# Machine-learning estimates for known or invented materials (not simulated directly)

Formula, Symmetry, Case, Theory, Remark, Result
Ge3O9Re2, P-1, -, ML-r2SCAN meta-GGA, -, hole mass 2.47 m_e
(10-10) ORa3Si surface, R-3, -, ML-r2SCAN meta-GGA, -, surface energy 0.38 J/m2
Bi2Cu2HfO4S2, I4/mmm, "(101) surface, from the bulk band edges", ML-r2SCAN+U, -, ionization energy 4.31 eV
MgO3Si orthopyroxene, -, Li substituting for Mg (Li_Mg), ML-r2SCAN with HSE06 band edges, further charges may be stable, transition level above valence band (0/-1) 2.02 eV